Estimates, from a fitted model

Columns: ML-estimated mean atomic volume [Å³]; ML-estimated heat of formation [eV/atom]
MgAuS1.95Se0.05: 20.1, -0.80
CsY0.3Ho0.7ZnSe3: 29.7, -1.62
Ca2Y2SnO7: 13.39, -3.30
Mn4OF6: 12.62, -2.79
Ni5B2P: 9.59, -0.40
Cs4TiSnSe6: 36.9, -1.26
MoH12N3O4F4: 9.10, -1.06
Eu3As5O12: 15.54, -2.24